# Output of a DFT surrogate for known or invented materials

- HfNb5Pt2 [P-4m2, tetragonal]: ML-DFT-r2SCAN Drude plasma frequency 2.9 eV